ML-r2SCAN+rVV10 with HSE06 band edges predicts that the tetragonal Mn2Au(001)/trigonal GaAsO4(0001) interface (remark: this method failed a lab check) has an electron barrier of 0.61 eV. ML-r2SCAN+rVV10 with HSE06 band edges predicts that the cubic ScRh3(100)/rhombohedral LaCuO2(01-12) interface (remark: this method failed a lab check) has an electron barrier of 1.47 eV. ML-r2SCAN+rVV10 with HSE06 band edges predicts that the cubic Ag(100)/monoclinic ZrMo2O8(20-1) interface (remark: this method failed a lab check) has an electron barrier of 0.31 eV. ML-r2SCAN+rVV10 with HSE06 band edges gives the orthorhombic CaAg(111)/rhombohedral GaGeTe(0001) interface (remark: this method failed a lab check) an electron barrier of 0.18 eV. ML-r2SCAN+rVV10 with HSE06 band edges gives the tetragonal MoSi2(101)/cubic Cu3VS4(100) interface (remark: this method failed a lab check) an electron barrier of 0.81 eV. ML-r2SCAN+rVV10 with HSE06 band edges predicts that R-3m Bi(01-12) on F-43m GaP(100) (remark: this method failed a lab check) has an electron barrier of 1.46 eV. ML-r2SCAN+rVV10 with HSE06 band edges predicts that P21212 Pd7Se4(010) on Pnma Sb2Se3(100) (remark: this method failed a lab check) has an electron barrier of 0.59 eV. ML-r2SCAN+rVV10 with HSE06 band edges gives the cubic Pd(100)/tetragonal CaGeN2(001) interface (remark: this method failed a lab check) an electron barrier of 2.70 eV.